Rough figures, taken from calculations and perturbed at random

We ran approximate hybrid DFT (HSE06) on the V<sub>Ga</sub>–V<sub>P</sub> pair in cubic gallium phosphide (remark: v_Ga can rearrange into a lower defect; v_P can rearrange into a lower defect) and found that its complex binding energy for (V<sub>Ga</sub>-V<sub>P</sub>)<sup>-2</sup> formed from V<sub>Ga</sub><sup>-3</sup> + V<sub>P</sub><sup>+1</sup> (> 0 is attractive) is 2.39 eV.
We ran approximate hybrid DFT (HSE06) on the C<sub>O</sub>–V<sub>O</sub> pair in quartz (silica) (P3<sub>2</sub>21) (remark: C_O–v_O(0) has rearranged away from the named sites) and found that its complex binding energy for neutral pair from neutral constituents (> 0 is attractive) is 1.21 eV.
We ran approximate hybrid DFT (HSE06) on the C<sub>O</sub>–N<sub>O</sub> pair in corundum (alumina) and found that its complex binding energy for (C<sub>O</sub>-N<sub>O</sub>)<sup>+1</sup> formed from C<sub>O</sub><sup>+1</sup> + N<sub>O</sub><sup>0</sup> (> 0 is attractive) is 2.87 eV.
When the F<sub>O</sub>–W<sub>Hf</sub> pair in ordered Hf<sub>0.5</sub>Zr<sub>0.5</sub>O<sub>2</sub> (Pc) (alloy in an ordered configuration) is calculated with approximate hybrid DFT (HSE06), the complex binding energy for (F<sub>O</sub>-W<sub>Hf</sub>)<sup>0</sup> formed from F<sub>O</sub><sup>+1</sup> + W<sub>Hf</sub><sup>-1</sup> (> 0 is attractive) is 0.83 eV.